ML-r²SCAN+rVV10 gives 1L SnSe in contact with Ir(111) an ideal work of separation (unrelaxed) of 1.81 J/m². ML-r²SCAN+rVV10 predicts that 1L TiS₃ in contact with graphite has an ideal work of separation (unrelaxed) of 0.33 J/m². ML-r²SCAN+rVV10 gives monolayer MoS2 on TiS2 an ideal work of separation (unrelaxed) of 0.28 J/m². ML-r²SCAN+rVV10 gives 1L WS₂ in contact with NbSe₂ an ideal work of separation (unrelaxed) of 0.30 J/m². ML-r²SCAN+rVV10 predicts that monolayer ZrSe3 on Ir(111) has an ideal work of separation (unrelaxed) of 1.94 J/m². ML-r²SCAN+rVV10 predicts that 1L Bi₂Se₃ in contact with NiTe₂ has an ideal work of separation (unrelaxed) of 0.29 J/m². ML-r²SCAN+rVV10 predicts that monolayer Bi2Te3 on As(01-12) has an ideal work of separation (unrelaxed) of 0.33 J/m². ML-r²SCAN+rVV10 gives monolayer α-In2Se3 (tetrahedral In down) on In(001) an ideal work of separation (unrelaxed) of 0.29 J/m².